Estimated by a model fitted to DFT

1. HfO2, interstitial N atoms with charge +3, polar orthorhombic: ML-r2SCAN migration enthalpy 0.93 eV
2. 4H-SiC, Te_Si-V_C pair: ML-HSE06 (remark: shallow levels aren't counted) transition level for -1/-2 relative to the VBM 2.99 eV
3. bixbyite In2O3 (Ia-3), N on O's site next to Re on In's site: ML-estimated HSE06 (remark: shallow levels aren't counted) transition level for +3/+2 relative to the VBM 1.91 eV
4. WS2 (P63/mmc), Sb on interstitial sites in charge state 0, bulk 2H: ML-predicted HSE06 migration enthalpy 0.85 eV
5. InGaZnO4 (P2/m), Te_O substitutional defect next to the N-on-O substitution, an ordered alloy: ML-HSE06 (remark: shallow levels aren't counted) E(+3/+2) − E_VBM 1.1 eV
6. c-Si, nearest-neighbour configuration of substitutional Sb on the Si site and the O-on-Si substitution: estimated HSE06 (remark: shallow levels aren't counted) energy of the 0/-1 transition above the valence band top 1.1 eV
7. rutile GeO2 (P42/mnm), Ga_Ge-Be_i complex: ML-HSE06 binding energy (positive if they attract) (Fermi level at the valence band's top) 0.85 eV
8. zinc-blende GaP (F-43m), Be-on-Ga substitution next to one C atom in an interstitial position: ML-HSE06 charge-conserving binding energy for Be_Ga(-1) + C_i(+1) → Be_Ga–C_i(0) 1.32 eV
9. Au, Ag on the Au site paired with a Au vacancy, fcc: estimated r2SCAN migration barrier 0.85 eV
10. ZrO2 (P21/c), Se_O–V_O pair carrying total charge 0, monoclinic: ML-predicted HSE06 migration barrier 2.89 eV
11. BN (F-43m), Al_B-Sn_B pair: surrogate HSE06 binding energy (positive if they attract) (Al_B(0) + Sn_B(-1) → Al_B–Sn_B(-1)) 0.38 eV
12. β-Ga2O3, N at an interstitial site adjacent to substitutional Zr on the Ga site: surrogate HSE06 neutral complex dissociation energy 2.34 eV
13. wurtzite AlN, In_Al-Mg_Al complex: ML-HSE06 binding energy for In_Al(0) + Mg_Al(-1) → In_Al–Mg_Al(-1) -0.05 eV
14. wurtzite ZnO (P63mc), P on Zn's site next to interstitial vanadium (V, which isn't a vacancy): estimated HSE complex binding energy (> 0 is attractive) for (P_Zn-vanadium_i)^3+ formed from P_Zn^+ + vanadium_i^2+ -0.48 eV
15. zinc-blende InP (F-43m), nearest-neighbour pair of substitutional Mn on the In site and interstitial H: surrogate HSE06 association energy for Mn_In(-1) + H_i(+1) → Mn_In–H_i(0) 0.85 eV
16. wurtzite GaN, La on Ga's site next to Zn on Ga's site: ML-predicted HSE06 (remark: shallow levels aren't counted) +1/0 level, VBM-referenced 0.1 eV
17. fluorite CaF2, Cr atom at an interstitial site beside substitutional Li on the Ca sublattice: ML-HSE06 (remark: shallow levels aren't counted) transition level above valence band (+3/+2) 0.34 eV
18. diamond, Ti in interstitial configuration [+4]: ML-r2SCAN energy barrier for diffusion (excluding formation) 2.44 eV
19. A-La2O3, vacant O site paired with the Fe interstitial at nearest-neighbour distance: ML-HSE06 fixed-charge binding energy for v_O(+2) + Fe_i(+4) → v_O–Fe_i(+6) -0.88 eV
20. α-Al2O3, complex of a K_i interstitial and a nitrogen interstitial: surrogate HSE06 binding energy of the complex formed via K_i(+1) + N_i(0) → K_i–N_i(+1) 0.37 eV
21. rock-salt MgO, B-on-Mg substitution as a nearest neighbour of one K atom in place of a host Mg atom: ML-predicted HSE06 (remark: shallow levels aren't counted) -1/-2 thermodynamic level (from VBM) 6.46 eV
22. wurtzite BeO, mobile interstitial S carrying total charge -2: ML-predicted r2SCAN long-range migration barrier 2.19 eV
23. TiO2, Cl_O–V_O pair with charge +1, rutile: ML-r2SCAN hopping barrier for long-range diffusion 2.5 eV
24. bixbyite Y2O3, Na on the Y sublattice in the first coordination shell of substitutional As on the O site: surrogate HSE06 (remark: shallow levels aren't counted) thermodynamic charge transition level (+1/0) from the valence band 2.61 eV